Estimates, from a fitted model

For each compound: ML-estimated energy of formation [eV per atom]; ML-estimated Debye temperature [K]; ML-estimated shear modulus [GPa]
SmAl22 = -0.10 440 36.1
OsN = 0.18 410 151
Ge3O3N2 = -1.19 490 57
cubic Ga0.95Al0.05Fe (Pm-3m, #221) = -0.19 390 58
CaCe0.89Y0.11O2.975 = -3.58 450 60
Ta3Mn4Ga2 = -0.27 360 89
Sm0.96Gd0.04BrO = -3.28 240 28.6
Lu(HO)3 = -2.07 390 36.2
LaH5S2O8 = -1.67 340 16.0
TbAg9Te6 = -0.36 150 15.1
Rb6H8Pd = -0.28 190 8.1
Sr2YNi3O7 = -2.32 430 67
BaS0.8Se0.2O4 = -2.44 300 21.5
La4Gd2CuSO9 = -3.40 370 56
AlCo3 = -0.25 420 64
Ge2PdS8Tl4 = -0.44 160 10.3
Sr2MoO3F4 = -3.25 330 31.6
RuO0.788S1.182 = -0.88 510 122
Sr2(Se2O5)(SeO3) = -1.86 290 21.0
La(HS)3 = -1.05 270 16.0
NiGa4 = -0.25 330 47.8
Ce7Si12Al8Ge = -0.60 350 45.7
hexagonal Cl2O5 (P63/mmc, #194) = -0.03 210 7.2
NiH0.54Ga0.46 = -0.28 390 58